Surrogate-model predictions

{"compound": "LaRu₂(110) on top of tetragonal PbTiO₃(100)", "method": "estimated r2SCAN+rVV10", "remark": "this method failed a lab check: work of separation", "work of separation [J/m2]": 2.16}
{"compound": "Cmcm Nb2B3(010) on Cmcm TaB(010)", "method": "estimated r2SCAN+rVV10", "work of separation [J/m2]": 7.46}
{"compound": "Fm-3m Li2O(111) on Fm-3m BaF2(111)", "method": "estimated r2SCAN+rVV10", "work of separation [J/m2]": 0.35}
{"compound": "Ta₅N₆(0001) on top of TbMg(111)", "method": "estimated r2SCAN+rVV10", "work of separation [J/m2]": 3.52}
{"compound": "LaMg₂(110) on top of Ti(101̄1)", "method": "estimated r2SCAN+rVV10", "work of separation [J/m2]": 2.5}
{"compound": "Na(111) on top of NiSb(0001)", "method": "estimated r2SCAN+rVV10", "work of separation [J/m2]": 1.44}
{"compound": "TaAs(103) on top of NbAs(001)", "method": "estimated r2SCAN+rVV10", "work of separation [J/m2]": 3.57}
{"compound": "I4/m Ti4O5(001) on I4/mmm CaO2(001)", "method": "estimated r2SCAN+rVV10", "remark": "this method failed a lab check: work of separation", "work of separation [J/m2]": 5.8}
{"compound": "In(110) on top of CoSn(202̄1)", "method": "estimated r2SCAN+rVV10", "work of separation [J/m2]": 1.78}
{"compound": "YPt₂(111) on top of RhF₃(011̄2)", "method": "estimated r2SCAN+rVV10", "remark": "this method failed a lab check: work of separation", "work of separation [J/m2]": 3.97}
{"compound": "Sr-ended orthorhombic perovskite-structured SrZrO₃(010) covered by Sr(111)", "method": "estimated r2SCAN+rVV10", "remark": "this method failed a lab check: a work of adhesion's change between two substrates", "work of separation [J/m2]": 0.68}
{"compound": "Mo(110) on top of Nd₂O₃(0001)", "method": "estimated r2SCAN+rVV10", "remark": "this method failed a lab check: work of separation", "work of separation [J/m2]": 1.68}
{"compound": "Ca(100) on top of BaCl₂(001)", "method": "estimated r2SCAN+rVV10", "remark": "this method failed a lab check: work of separation", "work of separation [J/m2]": 0.51}
{"compound": "Zn(101̄0) on top of KAgO(110)", "method": "estimated r2SCAN+rVV10", "remark": "this method failed a lab check: work of separation", "work of separation [J/m2]": 0.6}
{"compound": "ZrRh₃(111) on top of TaTe₂(201̄)", "method": "estimated r2SCAN+rVV10", "work of separation [J/m2]": 1.88}
{"compound": "ScB₁₂(100) on top of GeSe(001)", "method": "estimated r2SCAN+rVV10", "remark": "this method failed a lab check: work of separation", "work of separation [J/m2]": 1.24}
{"compound": "Ni₃C(011̄2) on top of Sr₂Sn(001)", "method": "estimated r2SCAN+rVV10", "remark": "this method failed a lab check: work of separation", "work of separation [J/m2]": 2.34}
{"compound": "R-3m LiPb(10-11) on F-43m BN(110)", "method": "estimated r2SCAN+rVV10", "remark": "this method failed a lab check: work of separation", "work of separation [J/m2]": 1.1}
{"compound": "Ti(0001) on top of Nd₂O₂S(0001)", "method": "estimated r2SCAN+rVV10", "remark": "this method failed a lab check: work of separation", "work of separation [J/m2]": 2.18}
{"compound": "BaCl₂(100) on top of HfGeO₄(001)", "method": "estimated r2SCAN+rVV10", "work of separation [J/m2]": 0.59}
{"compound": "In(110) on top of BiS₂(101̄)", "method": "estimated r2SCAN+rVV10", "remark": "this method failed a lab check: work of separation", "work of separation [J/m2]": 0.81}
{"compound": "Ir₂P(110) on top of Co₂MnGe(111)", "method": "estimated r2SCAN+rVV10", "work of separation [J/m2]": 4.24}
{"compound": "TiO₂(001) (anatase type) covered by Ba(110)", "method": "estimated r2SCAN+rVV10", "remark": "this method failed a lab check: a work of adhesion's change between two substrates", "work of separation [J/m2]": 1.9}
{"compound": "PdTe(101̄0) on top of YSF(0001)", "method": "estimated r2SCAN+rVV10", "remark": "this method failed a lab check: work of separation", "work of separation [J/m2]": 0.27}